A fitted model's guesses for known or invented materials:

Be₂NdCsSiC₂O₁₀ (No. 1); ML-r2SCAN meta-GGA (remark: 4f levels left out); estimated bandgap: 5.63 eV
Cu(001) on Sc2O3(110) (bixbyite structure); ML-r²SCAN+rVV10 (remark: this method failed a lab check); interfacial work of separation: 1.14 J m⁻²
In₂TeIBr (No. 51); ML-r²SCAN+rVV10; estimated bandgap: 1.23 eV
amorphous Ti77Bi23 oxide; ML-r²SCAN+rVV10 (remark: a learned potential made the glass); modulus of elasticity in tension: 101 GPa
W₅Si₃(101)–Ta(110) interface; ML-r²SCAN+rVV10 (remark: this method failed a lab check); interfacial work of separation: 4.92 J m⁻²
RhSi/6H-SiC(0001̄) Schottky junction; ML-r²SCAN with HSE06 band edges (remark: this method failed a lab check); Schottky barrier Φn: 1.25 eV
a-Hf-Al-Ti-O (cation ratio Hf:Al:Ti = 54:37:9); ML-r²SCAN with HSE06's shift (remark: a learned potential made the glass; this method failed a lab check); estimated optical gap E_opt from Tauc extrapolation: 4.35 eV
Fe3RhSi8 (Pm-3m); ML-r²SCAN, quasi-harmonic to first order; r2SCAN-calculated average linear thermal expansivity at T = 300 K: 8.3 ppm/K
Cd(0001) on NbB(010) (CrB structure); ML-r²SCAN+rVV10 (remark: this method failed a lab check); interfacial work of separation: 2.73 J m⁻²
CuLaO₂ (No. 166), chlorine replacing oxygen; ML-r²SCAN with HSE06 band edges (remark: further charges may be stable); (0/-) defect level above the top of the valence band: 2.93 eV
Cs6Na2Pu7Br21Cl4 (R3m); ML-r²SCAN+U+rVV10 (remark: without LO-TO splitting); ω_max(Γ): 225 1/cm
a-B-Al-Si-O (cation ratio B:Al:Si = 42:29:29); ML-r²SCAN with HSE06's shift (remark: a learned potential made the glass; this method failed a lab check); estimated optical gap E_opt from Tauc extrapolation: 7.11 eV
BeSi2O5 (P2/c); ML-r2SCAN meta-GGA; estimated bandgap: 6.46 eV
AgMg₂Hf₄N (No. 38); ML-r²SCAN, quasi-harmonic to first order; r2SCAN-calculated average linear thermal expansivity at T = 300 K: 9.3 ppm/K
solid solution of gold in tantalum at a temperature of 600 K; ML-r2SCAN meta-GGA; free energy of solute segregation to grain boundaries: -0.55 eV
ordered Hf₀.₅Ti₀.₅SnO₃ (No. 146), interstitial hafnium diffusion, ion charge: 2, path: the easiest; ML-r²SCAN+rVV10 on a learned potential's paths; migration barrier Em: 1.65 eV
RuSr₂N₂ (No. 139); ML-r²SCAN, from the Fermi surface; directionally averaged Drude plasma energy: 1.94 eV
amorphous Ta₀.₇La₀.₃O₁.₈₉N₀.₂₁ gate dielectric on 4H-SiC; ML-r²SCAN with hybrid band edges (remark: a learned potential made the glass; this method failed a lab check); electron barrier height: 0.14 eV
AlSb₂Se (No. 123), (100)-oriented surface; ML-r2SCAN meta-GGA; S adsorption energy (r2SCAN): -0.74 eV
Mg8Hg3SnS12 (P1); ML-r²SCANh; formation enthalpy: -1.19 eV per atom
amorphous Al0.8Er0.2O1.5 on AlGaAs2; ML-r²SCAN with hybrid band edges (remark: a learned potential made the glass; this method failed a lab check; 4f levels left out); electron barrier height: 1.42 eV
ordered SrSe₀.₇₅S₀.₂₅ (No. 13); ML-r²SCAN+rVV10 (remark: without LO-TO splitting); ω_max(Γ): 211 1/cm
In2S4ICl (P-1); ML-r²SCAN+rVV10; formation enthalpy: -0.56 eV per atom
Np₂F₂I₃Cl (No. 7); ML-r²SCAN+rVV10; estimated bandgap: 1.49 eV
La₄SbO₄I (No. 65), (131)-oriented surface, from the bulk band edges; ML-HSE06 hybrid DFT; ionization potential (IP): 3.54 eV
GaInBa₂O₅ (No. 36), (112)-oriented surface, from the bulk band edges; ML-HSE06 hybrid DFT; ionization potential (IP): 5.50 eV
SnS₂ monolayer supported on As(011̄2); ML-r²SCAN+rVV10 with HSE06 band edges (remark: this method failed a lab check); Schottky barrier Φn: 0.22 eV
Ta4NbS10 (R3m); ML-HSE06 hybrid DFT; estimated bandgap: 0.00 eV
WTe₂ (2L); ML-r²SCAN+rVV10 (remark: this method failed a lab check); work of adhesion: 0.341 J m⁻²
a-Al-La-Si-Ta-O (cation ratio Al:La:Si:Ta = 41:38:12:9); ML-r2SCAN meta-GGA (remark: a learned potential made the glass); energy of formation: -3.36 eV per atom
platinum in hexagonal close-packed cobalt at 750 K; ML-r2SCAN meta-GGA; free energy of solute segregation to grain boundaries: -0.24 eV
AlPO3 (P1); ML-r²SCAN+U; average electron effective mass: 1.19 m0